Estimated by a model fitted to DFT

ML-r2SCAN+rVV10 gives a RuAl (100) (Pm-3m)/SrF2 (111) (Fm-3m) stack (remark: this method failed a lab check: work of separation) an interface separation energy of 0.81 J/m². ML-r2SCAN+rVV10 gives an YSi (111) (Cmcm)/InP (110) (F-43m) stack (remark: this method failed a lab check: work of separation) an interface separation energy of 1.32 J/m². ML-r2SCAN+rVV10 predicts that Os (0001) on top of LaInO3 (010) (remark: this method failed a lab check: a work of adhesion's change between two substrates) has a work of interfacial separation per unit area of 2.4 J/m². ML-r2SCAN+rVV10 predicts that a HfSi (210) (Pnma)/Ar (100) (Fm-3m) stack (remark: this method failed a lab check: work of separation) has an interface separation energy of 0.17 J/m². ML-r2SCAN+rVV10 predicts that a HgIn (01-12) (R-3m)/YB12 (100) (Fm-3m) stack has an interface separation energy of 1.55 J/m². ML-r2SCAN+rVV10 gives a Ni3Si (110) (Pm-3m)/La2O3 (01-11) (P-3m1) stack (remark: this method failed a lab check: work of separation) an interface separation energy of 1.92 J/m². ML-r2SCAN+rVV10 predicts that a Hf (0001) (P63/mmc)/LiF (100) (Fm-3m) stack (remark: this method failed a lab check: work of separation) has an interface separation energy of 0.61 J/m². ML-r2SCAN+rVV10 predicts that Pb (111) on top of AlF3 (10−10) (remark: this method failed a lab check: a work of adhesion's change between two substrates) has a work of interfacial separation per unit area of 0.22 J/m². ML-r2SCAN+rVV10 gives a ZrC (100) (Fm-3m)/YbHg (100) (Pm-3m) stack an interface separation energy of 2.01 J/m². ML-r2SCAN+rVV10 gives an In (101) (I4/mmm)/NdS2 (100) (P21/c) stack (remark: this method failed a lab check: work of separation) an interface separation energy of 0.67 J/m². ML-r2SCAN+rVV10 predicts that a HfRu (111) (Pm-3m)/Ta2AlC (0001) (P63/mmc) stack has an interface separation energy of 5.09 J/m². ML-r2SCAN+rVV10 predicts that a MgO (100) (Fm-3m)/RuSe2 (100) (Pa-3) stack has an interface separation energy of 0.5 J/m². ML-r2SCAN+rVV10 gives I222 Ag2BaSnSe4(010) on Cmce KO(111) an interface separation energy of 0.28 J/m². ML-r2SCAN+rVV10 gives Ca (001) on top of Si-terminated Mo5Si3 (110) (remark: this method has passed no lab check, and failed one on pairs that react) a work of interfacial separation per unit area of 2.18 J/m². ML-r2SCAN+rVV10 predicts that a V2C (010) (Pbcn)/MgBr2 (0001) (P-3m1) stack (remark: this method failed a lab check: work of separation) has an interface separation energy of 0.56 J/m². ML-r2SCAN+rVV10 gives a LaPd3 (111) (Pm-3m)/Cs (110) (Im-3m) stack an interface separation energy of 0.84 J/m².